VRh3 on AlSb(001) by ML-DFT (r2SCAN) => interface energy -0.13 J/m²
TaPd2 on GaN(10-10) by ML-DFT (r2SCAN) => interface energy 1.40 J/m²
Ti3AlC2 on InP(110) by ML-DFT (r2SCAN) => interface energy -0.97 J/m²
Sn4As3 on c-BN(001) by ML-DFT (r2SCAN) => interface energy 4.61 J/m²
ZrTe3 on Si(110) by ML-DFT (r2SCAN) => interface energy 0.68 J/m²
Mo3S4 on Ge(001) by ML-DFT (r2SCAN) => interface energy 0.73 J/m²
AuAl2 on Si(110) by ML-DFT (r2SCAN) => interface energy 1.07 J/m²
V3Ge on 4H-SiC(000-1) by ML-DFT (r2SCAN) => interface energy 1.85 J/m²
Sc2Pt on GaN(10-10) by ML-DFT (r2SCAN) => interface energy -0.98 J/m²
Zr3Ir on GaN(000-1) by ML-DFT (r2SCAN) => interface energy -1.22 J/m²
AuGa on GaP(001) by ML-DFT (r2SCAN) => interface energy 0.85 J/m²
NbB on BP(001) by ML-DFT (r2SCAN) => interface energy 2.05 J/m²